Learned estimates of DFT results:

When Cu1 Li3 S8 in C2, #5 is calculated with ML-r2SCAN meta-GGA, the bulk modulus B0 is 32.9 GPa. We ran ML-HSE06 hybrid DFT on Cd2CoO4 in Fd-3m and found that its ΔHf is -0.99 eV per atom. When Cs1 K1 Sb2 Zn2 in P-3m1, #164 is calculated with ML-r2SCAN+rVV10, the ΔHf is -0.51 eV per atom. When Ag4 Ba5 Cd1 Mn1 Sr1 in Cmmm, #65 is calculated with ML-r2SCAN, quasi-harmonic to first order, the αV/3 at 300 K (r2SCAN) is 20.4 10⁻⁶/K. When a-P2O5-Na2O-K2O (36 mol% Na2O and 13 mol% K2O, balance P2O5) is calculated with ML-r2SCAN+rVV10 (remark: a learned potential made the glass), the dens. is 2.63 g/cm³. We ran ML-r2SCAN meta-GGA on V/Mg site exchange in Mg4 O9 V2 in P2_1, #4 (charge: 0) and found that its ΔE for site exchange of a nearby atom pair is 1.65 eV. When the (10-12) surface of HfBSi in P63/mmc is calculated with ML-r2SCAN meta-GGA, the work function Φ is 4.13 eV. When Pt2 Rh3 W3 in Pmmm, #47 is calculated with ML-r2SCAN meta-GGA, the Drude plasma frequency is 4.64 eV. When Mo4 N16 Sr5 Zn7 in P2_1, #4 is calculated with ML-r2SCAN meta-GGA, the mh is 3.5 mₑ. When CsMgCd3As3 in Pmm2 is calculated with ML-r2SCAN+rVV10, the predicted band gap is 0.56 eV. When Sr7Hf(BO3)6 in R-3 is calculated with ML-r2SCAN meta-GGA, the mh is 11.0 mₑ. When La1 Lu2 N3 in P-3m1, #164 is calculated with ML-r2SCAN meta-GGA, the bulk modulus B0 is 167 GPa.